According to ML-DFT-r2SCAN, the (110) surface plane of As₂S₆Sr₂ [P2₁/c, monoclinic] has an ionisation energy of 5.9 eV. According to ML-r2SCAN+rVV10, the (11-20) surface plane of Ga₉Sb₇Se₉ [R3, rhombohedral] has an ionisation energy of 5.3 eV.